formula & theory & remark & low-frequency dielectric constant \\
\hline
amorphous Si$_{0.059}$B$_{0.426}$N$_{0.515}$:H (32 at.% H, ρ = 1.649 g/cm³) & ML-DFT (r2SCAN) & a learned potential made the glass & 4.3 \\
amorphous Ga–Te–Se (24 at.% Ga, 8 at.% Te and 68 at.% Se) & ML-DFT (r2SCAN) & a learned potential made the glass & 14 \\
amorphous Si42Ba29P9Lu20 & ML-DFT (r2SCAN) & a learned potential made the glass & 16 \\
amorphous AlZrLaO$_{x}$ (Al:Zr:La = 61:31:8) & ML-DFT (r2SCAN) & a learned potential made the glass & 15 \\